Values estimated by a neural network (not simulated directly)

[ML-r2SCAN meta-GGA] Cr1 In2 Li1 P1 Se5 [Pm]: hole effective mass mh* = 1.4 mₑ
[ML-r2SCAN+rVV10] Rb4 Se13 Te1 Y2 [Pm]: hole effective mass mh* = 0.9 mₑ
[ML-r2SCAN+rVV10] C8H14O4 [P1]: hole effective mass mh* = 7 mₑ
[ML-r2SCAN+rVV10] K3La2CeSe6 [Immm]: hole effective mass mh* = 48 mₑ
[ML-r2SCAN meta-GGA] Bi1 Mg2 O10 V3 [P-1]: hole effective mass mh* = 10 mₑ
[ML-r2SCAN+U] Mg2Ni2MoO8 [P-1]: hole effective mass mh* = 4 mₑ
[ML-r2SCAN meta-GGA] Co3 F24 Ir1 Sn1 Tl4 Zn3 [P-1]: hole effective mass mh* = 29 mₑ
[ML-r2SCAN meta-GGA] ScInWO6 [P-31c]: hole effective mass mh* = 3 mₑ
[ML-r2SCAN+rVV10] Ce1 I6 Sc1 [P-31m]: hole effective mass mh* = 25 mₑ
[ML-r2SCAN+U] Cr1 Li2 O2 [Immm]: hole effective mass mh* = 4 mₑ
[ML-r2SCAN+rVV10] Al1 In1 S4 Sr1 [P4/nbm]: hole effective mass mh* = 1.2 mₑ
[ML-r2SCAN+rVV10] C6H8N4O6S2 [C2/c]: hole effective mass mh* = 7 mₑ
[ML-r2SCAN meta-GGA] As1 Cs2 S6 W2 [P3]: hole effective mass mh* = 5 mₑ
[an ML model of a calculation of effective masses (r2SCAN on HSE06's structure, without spin-orbit coupling)] B1 Ge2 Li1 S4 [Pnma]: mean hole effective mass mh* = 1.1 mₑ
[ML-r2SCAN+U] F8 Rb3 U1 [I4/mmm]: hole effective mass mh* = 38 mₑ
[ML-r2SCAN meta-GGA] Ag4 F6 Zn1 [P4/mnc]: hole effective mass mh* = 6 mₑ
[ML-r2SCAN+rVV10] Cs1 Mn1 S2 [C2/m]: hole effective mass mh* = 2.7 mₑ
[ML-r2SCAN meta-GGA] Fe12Co8Si10Ni3Pd2S35 [P1]: hole effective mass mh* = 7 mₑ
[ML-r2SCAN meta-GGA] Ag2 La3 O10 Sm3 [Pbcm]: hole effective mass mh* = 2.7 mₑ
[ML-r2SCAN+rVV10] C5H4Cl2O3Mo2 [P-1]: hole effective mass mh* = 17 mₑ
[ML-r2SCAN meta-GGA] Ba2 Cu3 F10 [C2/m]: hole effective mass mh* = 14 mₑ
[ML-r2SCAN meta-GGA] O16 Si5 Tl12 [I-43m]: hole effective mass mh* = 2.8 mₑ
[ML-r2SCAN meta-GGA] lanthanum chloromolybdate (LaMoO4Cl) [Pc]: hole effective mass mh* = 2.1 mₑ
[ML-r2SCAN+rVV10] Bi3 Np1 Rb3 S8 [R-3m]: hole effective mass mh* = 4 mₑ